1. Zn2MnO4 (P4322): ML-r2SCAN+U and HSE06 birefringence 0.028
2. BiCu3F28Sr4 (P21/m): ML-r2SCAN birefringence 0.222
3. Ac2NiZrO6 (P21/c): ML-r2SCAN+U and HSE06 birefringence 0.023
4. AgBiCl2Te (Cmcm): ML-HSE06 birefringence 0.447